Machine-learning estimates, not calculations

aluminum(III) oxide [C2/m], P–vacancy pair moving on the Al sublattice, θ-phase, 1- charge state by ML-predicted DFT (r2SCAN) → migration barrier 3.68 eV
zinc-blende AlAs [F-43m], Br on As's site next to Si on As's site by surrogate hybrid DFT (HSE06) (remark: shallow levels aren't counted) → acceptor ionization energy (0/-) 1.74 eV
zircon-type ZrSiO4, W–Fe complex (W_Zr–Fe_Si) by ML-hybrid DFT (HSE06) → pair binding energy for (Fe_Si–W_Zr) (q = 0) from Fe_Si (q = -1) + W_Zr (q = +1) (isolated defects minus complex) 0.74 eV
disilicon dinitride oxide [Cmc2_1], O–B complex (O_N–B_Si) by surrogate hybrid DFT (HSE06) → pair binding energy for E_F at midgap (isolated defects minus complex) 2.36 eV
zincite (zinc monoxide), N–As complex (N_i–As_Zn) by ML-estimated hybrid DFT (HSE06) → pair binding energy for (As_Zn–N_i) (q = +1) from As_Zn (q = +1) + N_i (q = 0) (isolated defects minus complex) 1.58 eV
HfO2 [Pca21], Ag on Hf's site next to C on O's site by ML-estimated hybrid DFT (HSE06) (remark: shallow levels aren't counted) → charge-state transition level (3+/+) referenced to the VBM 2.6 eV
monoclinic gallium sesquioxide, O–Mo complex (O_Ga–Mo_Ga) by estimated hybrid DFT (HSE06) → pair binding energy for (Mo_Ga–O_Ga) (q = +2) from Mo_Ga (q = +1) + O_Ga (q = +1) (isolated defects minus complex) 0.54 eV
4H-carborundum, Mn–Mg complex (Mn_i–Mg_C) by ML-predicted hybrid DFT (HSE06) → pair binding energy for (Mg_C–Mn_i) (q = +1) from Mg_C (q = 0) + Mn_i (q = +1) (isolated defects minus complex) 2.59 eV
monoclinic zirconium(IV) oxide [P2_1/c], C–Ti complex (C_i–Ti_Zr) by estimated hybrid DFT (HSE06) → pair binding energy for (Ti_Zr–C_i) (q = -2) from Ti_Zr (q = 0) + C_i (q = -2) (isolated defects minus complex) 0.78 eV
cadmium(II) telluride [F-43m], Au interstitial migration, zinc-blende, 3+ charge state by ML-DFT (r2SCAN) → migration barrier 0.89 eV
diamond cubic elemental silicon, Ti–As complex (Ti_Si–As_Si) by ML-predicted hybrid DFT (HSE06) → pair binding energy for neutral defects (isolated defects minus complex) 0.27 eV
β-Si3N4 [P63/m], vacancy of N next to a vacancy of Si by ML-hybrid DFT (HSE06) (remark: shallow levels aren't counted) → charge-state transition level (2-/3-) referenced to the VBM 2.74 eV